# Estimates from a network trained on simulations for possibly hypothetical materials (not simulated directly)

[an ML model of the study of a defect (r2SCAN+rVV10, against HSE06's band edges)] HgS in P3221, Sb on S's site (remark: further charges may be stable): formation energy of the defect with the Fermi level at mid-gap, under growth conditions that favour it = 1.13 eV
[ML-r2SCAN with HSE06 band edges] InGaO3 in R-3c, Be on Ga's site, in the growth that favours it most (remark: further charges may be stable): ΔHf (EF = E_VBM + Eg/2) = 1.89 eV
[ML-r2SCAN+rVV10 with HSE06 band edges] SbSiTe3 in P-31m, #162, V_Te center, in the growth limit that most favours this defect (remark: further charges may be stable): ΔHf (EF = E_VBM + Eg/2) = 1.48 eV
[ML-r2SCAN with HSE06 band edges] W2Zn2SrBa3O12 in R3m, #160, K_Ba center, in the growth limit that most favours this defect (remark: further charges may be stable): ΔHf (EF = E_VBM + Eg/2) = 0.15 eV
[ML-r2SCAN with HSE06 band edges] Nb3LaO9 in C2/m, #12, V_La center, in the growth limit that most favours this defect (remark: further charges may be stable): ΔHf (EF = E_VBM + Eg/2) = 2.89 eV
[an ML model of the study of a defect (r2SCAN, against HSE06's band edges, with one trapped carrier's self-interaction removed)] ZnMg2O3 in P-3m1, #164, H_i center (remark: further charges may be stable): formation energy of the defect with the Fermi level at mid-gap, under growth conditions that favour it = 1.49 eV
[ML-r2SCAN with HSE06 band edges] melilite-type MgBa2Ge2O7, As_Ge center, in the growth limit that most favours this defect (remark: further charges may be stable): ΔHf (EF = E_VBM + Eg/2) = 0.27 eV
[an ML model of the study of a defect (r2SCAN, against HSE06's band edges)] La3ScAs8O18 in C2/c, Ge on As's site (remark: further charges may be stable): formation energy of the defect with the Fermi level at mid-gap, under growth conditions that favour it = 1.24 eV